Values estimated by a neural network for real and hypothetical materials (not simulated directly):

Calculations on Mg4SiO6 (P-3m1, trigonal) with ML-r2SCAN+U yield a K0 of 159 GPa. With ML-r²SCAN, we obtain for BaCrN3 (P21/m) a K0 of 85 GPa. Calculations on TaCr3B4 (I-4m2) with ML-r²SCAN yield a K0 of 272 GPa. With ML-r²SCAN, we obtain for Sc3ZrN4 (Pm-3m) a K0 of 228 GPa.